# Output of a DFT surrogate for materials that may not exist

Calculations on tetragonal Y5As4S in #87 with ML-r2SCAN+rVV10 yield a predicted E_gap of 0.00 eV.

With ML-r2SCAN+rVV10, we obtain for orthorhombic yttrium chromate(VI) in #59 a predicted E_gap of 2.61 eV.

With ML-r²SCAN, we obtain for triclinic Na2ZrSiO5 in #2 a predicted E_gap of 4.84 eV.

Calculations on triclinic CaMn2OTe2 in #2 with ML-r2SCAN+rVV10 yield a predicted E_gap of 1.43 eV.